Estimated by a model fitted to DFT

We ran ML-predicted r2SCAN+rVV10 on a Hf3AlN(021) [Cmcm]/VTc(110) [Pm-3m] junction and found that its interfacial work of separation is 4.59 J/m2.
We ran ML-predicted r2SCAN+rVV10 on Fm-3m PbSe(100) on R-3m KLaS2(10-14) and found that its interfacial work of separation is 0.81 J/m2.
We ran ML-predicted r2SCAN+rVV10 on a RuB2(100) [Pmmn]/CdS(10-10) [P63mc] junction (remark: this method failed a lab check: work of separation) and found that its interfacial work of separation is 1.42 J/m2.
We ran ML-predicted r2SCAN+rVV10 on a WC(11-20) [P-6m2]/K(111) [Im-3m] junction and found that its interfacial work of separation is 1.24 J/m2.